{"formula": "Pt3Pd", "sg": "Pm-3n", "case": "(100) surface", "xc": "ML-RPBE", "ΔE_H (RPBE) [eV]": -0.44}